ML-r²SCAN and HSE06 gives NaLaW2O8 (I-4) a largest longitudinal e of 0.11 C/m².